crystal, symmetry, functional, shear modulus [GPa]
ordered Cu2Cd0.875Zn0.125O4, "I-4, #82", ML-r2SCAN, 56